Estimated by a model fitted to DFT

| Formula | Theory | Remark | Work of separation [J/m²] |
|---|---|---|---|
| Mg(0001) [P63/mmc] on a ZrRh3(111) [Pm-3m] substrate | estimated r2SCAN+rVV10 | - | 2.91 |
| HfO2(110) [Fm-3m] on a Sr3GeO(100) [Pnma] substrate | estimated r2SCAN+rVV10 | - | 1.22 |
| P63/mcm Hf5Ge3(10-10) on Cmcm ZrSi2(010) | estimated r2SCAN+rVV10 | - | 4.33 |
| Sc2Te3(001) [Fddd] on a KYS2(10-14) [R-3m] substrate | estimated r2SCAN+rVV10 | - | 0.46 |
| Co2FeAl(111) [Fm-3m] on a HfW2(111) [Fd-3m] substrate | estimated r2SCAN+rVV10 | - | 4.79 |
| Fe(110) [Im-3m] on a Si2CN4(100) [Aea2] substrate | estimated r2SCAN+rVV10 | this method failed a lab check: work of separation | 2.07 |
| FePt(100) [P4/mmm] on a ZrGe2(021) [Cmcm] substrate | estimated r2SCAN+rVV10 | - | 3.25 |
| SrSn(001) [Cmcm] on a Mn2Au(110) [I4/mmm] substrate | estimated r2SCAN+rVV10 | - | 1.42 |
| NiSi(111) [Pnma] on a FePd(001) [P4/mmm] substrate | estimated r2SCAN+rVV10 | - | 4.24 |
| ZnCN2(110) [I-42d] on a KCuO2(110) [Cmcm] substrate | estimated r2SCAN+rVV10 | - | 0.52 |
| TaP(001) [I41md] on an In2S3(001) [I41/amd] substrate | estimated r2SCAN+rVV10 | this method failed a lab check: work of separation | 2.79 |
| CoSi(110) [P213] on a ZrB2(10-11) [P6/mmm] substrate | estimated r2SCAN+rVV10 | - | 3.13 |
| Nb3Sn(110) [Pm-3n] on a Cu2SnS3(010) [Cc] substrate | estimated r2SCAN+rVV10 | this method failed a lab check: work of separation | 3.88 |
| Ni(001) in contact with LiCl(110) (rock salt structure) | estimated r2SCAN+rVV10 | this method failed a lab check: a work of adhesion's change between two substrates | 0.8 |
| LuIr2(111) [Fd-3m] on a Ti2GaN(10-11) [P63/mmc] substrate | estimated r2SCAN+rVV10 | - | 3.98 |
| CoGa3(001) [P42/mnm] on a KMgF3(100) [Pm-3m] substrate | estimated r2SCAN+rVV10 | this method failed a lab check: work of separation | 0.47 |